Surrogate-model predictions for known or invented materials

[ML-r2SCAN+U] La₂CoPtO₆ (P2₁/c): estimated energy gap = 2.24 eV
[ML-r2SCAN+rVV10] amorphous Bi₀.₈₄Al₀.₁₁La₀.₀₅O₁.₅ (remark: a learned potential made the glass): elastic modulus (E) = 45.1 GPa
[ML-HSE06 hybrid DFT] BeGe₄Te₂ (R-3m): estimated energy gap = 0.28 eV
[ML-r2SCAN meta-GGA] IrGeO₃ (R-3): low-frequency dielectric constant = 13.2
[ML-r2SCAN meta-GGA] Ba₂Mg₂TiP₄ (P4₂/mcm): shear modulus = 28.5 GPa
[ML-r2SCAN meta-GGA] Sc₂InPuO₈ (Cmmm), Sc–In antisite pair, charge: 0: formation energy of a pair of neighbouring anti-site defects = -0.12 eV
[ML-r2SCAN with hybrid band edges] Hf₀.₆Zn₀.₄O₀.₉₇N₀.₄₂/GaN insulator-semiconductor interface (remark: a learned potential made the glass; this method failed a lab check): conduction band discontinuity (Hf₀.₆Zn₀.₄O₀.₉₇N₀.₄₂ minus GaN) = 0.83 eV
[ML-r2SCAN meta-GGA] La₃Au₂ (I4/mmm): estimated energy gap = 0.00 eV
[ML-r2SCAN meta-GGA] amorphous Mo₀.₄₇Ni₀.₃₉Nb₀.₁₄ (remark: a learned potential made the glass): formation energy E_f = 0.13 eV/atom
[ML-r2SCAN+rVV10] monolayer MoSe2 on VSe2: unrelaxed W_sep = 0.32 J/m²
[ML-GGA-PBEsol] Lu₃Cr₈Si₃Mo₄ (C2/c): resistivity ρ at 300 K = 128 μΩ·cm
[ML-r2SCAN+rVV10 with HSE06 band edges] Ru(10-11) contact to single-layer MoS₂ (remark: this method failed a lab check): ΦBn = 0.84 eV
[ML-r2SCAN, from the Fermi surface] Cs₃CaSb₄O₁₂ (Cmmm): ⟨ωp⟩ = 2.24 eV
[ML-r2SCAN+rVV10] Rb₂CaSn₃Te₂S₄ (P2₁/c): effective mass of a hole (m*h) = 1.04 m_e
[ML-r2SCAN meta-GGA] ZrCu₄Se₂ (P-4m2): resistivity ρ at 300 K = 53 μΩ·cm
[ML-r2SCAN meta-GGA] TiBe₈Si₇As₁₆ (I-4), (1 1 0) slab: γ_surf = 1.00 J/m²
[ML-r2SCAN meta-GGA] RbRu₂(P₂O₇)₂ (P-1): estimated energy gap = 0.00 eV
[ML-r2SCAN meta-GGA] MgWPd₆ (P4/mmm): estimated energy gap = 0.00 eV
[ML-r2SCAN meta-GGA] Sr₂₁Y₈Al₂C₂O₃₂ (R-3m), neutral oxygen vacancy, oxygen chemical potential at its upper limit: formation energy = 6.53 eV
[ML-r2SCAN meta-GGA] BiTe₂O₆ (P-31m): plasma energy = 2.49 eV
[ML-HSE06 hybrid DFT] Cs5V2Se6 (P1), (100) surface, from the bulk band edges: ionization potential (IP) = 3.38 eV
[ML-r2SCAN+U] Rb₆V₂P₆IrO₂₄ (P2₁2₁2₁): effective mass of a hole (m*h) = 24.8 m_e
[an ML model of a dielectric-dependent hybrid+SOC] junction between β-Al₀.₅Ga₁.₅O₃ and β-Al₁.₂₅Ga₀.₇₅O₃ on β-AlGaO₃(001) (remark: this method failed a lab check): band offset VBM(β-Al₀.₅Ga₁.₅O₃) − VBM(β-Al₁.₂₅Ga₀.₇₅O₃) = 0.20 eV
[ML-r2SCAN+rVV10] Ba₂SeS (Pmmn), (0 0 1) slab: γ_surf = 0.50 J/m²